Estimated by a model fitted to DFT

estimated HSE06 hybrid DFT run on zinc-blende SiGe (F-43m), Ga on Si's site next to Pd on Ge's site, an ordered alloy finished: binding energy (positive if they attract) (between neutral defects) = 0.75 eV
ML-HSE06 hybrid DFT run on o-HfO2 (Pca21), (Cu_Hf–Y_Hf) defect complex finished: binding energy (positive if they attract) (Cu_Hf(+1) + Y_Hf(+1) → Cu_Hf–Y_Hf(+2)) = 0.92 eV
ML-HSE06 hybrid DFT run on monoclinic Ga2O3, (H_i–N_i) defect complex finished: binding energy (positive if they attract) (Fermi level at the conduction band's bottom) = 1.53 eV
ML-predicted HSE06 hybrid DFT run on C (Fd-3m), Sn on C's site next to interstitial Mn finished: binding energy (positive if they attract) (Sn_C(0) + Mn_i(+2) → Sn_C–Mn_i(+2)) = 0.63 eV
ML-predicted HSE06 hybrid DFT run on rutile SnO2 (P42/mnm), (Si_Sn–Li_i) defect complex finished: binding energy (positive if they attract) (Si_Sn(0) + Li_i(+1) → Si_Sn–Li_i(+1)) = 0.35 eV
surrogate HSE06 hybrid DFT run on monoclinic ZrO2 (P21/c), (Cl_O–Cr_i) defect complex finished: binding energy (positive if they attract) (between neutral defects) = 0.64 eV
surrogate HSE06 hybrid DFT run on α-quartz GeO2 (P3121), Be on Ge's site next to Cl on O's site finished: binding energy (positive if they attract) (Be_Ge(-2) + Cl_O(+1) → Be_Ge–Cl_O(-1)) = 2.92 eV
surrogate HSE06 hybrid DFT run on rhombohedral perovskite LaAlO3, (W_La–Zn_La) defect complex finished: binding energy (positive if they attract) (W_La(0) + Zn_La(-1) → W_La–Zn_La(-1)) = 0.32 eV
ML-estimated HSE06 hybrid DFT run on cubic ZnS, (La_Zn–V_Zn) defect complex finished: binding energy (positive if they attract) (La_Zn(+1) + v_Zn(-2) → La_Zn–v_Zn(-1)) = 1.19 eV
ML-HSE06 hybrid DFT run on GaN, (Y_Ga–Zn_Ga) defect complex finished: binding energy (positive if they attract) (Fermi level at the valence band's top) = 0.12 eV
ML-HSE06 hybrid DFT run on monoclinic InGaZnO4 (P2/m), (Re_Zn–V_Zn) defect complex, chemically ordered alloy finished: binding energy (positive if they attract) (Fermi level at mid-gap) = 2.54 eV
ML-predicted HSE06 hybrid DFT run on θ-Al2O3 (C2/m), B on Al's site next to interstitial K finished: binding energy (positive if they attract) (B_Al(+1) + K_i(+1) → B_Al–K_i(+2)) = 0.05 eV
estimated HSE06 hybrid DFT run on Ge, (P_Ge–N_i) defect complex finished: binding energy (positive if they attract) (P_Ge(+1) + N_i(0) → P_Ge–N_i(+1)) = 0.42 eV
estimated HSE06 hybrid DFT run on HfSiO4 (I41/amd), P on Si's site next to Zn on Si's site finished: binding energy (positive if they attract) (between neutral defects) = 5.85 eV
ML-HSE06 hybrid DFT run on wurtzite AlN (P63mc), Mn on Al's site next to S on N's site finished: binding energy (positive if they attract) (Fermi level at the conduction band's bottom) = 0.92 eV
ML-HSE06 hybrid DFT run on low quartz (SiO2), (F_O–K_i) defect complex finished: binding energy (positive if they attract) (between neutral defects) = 4.34 eV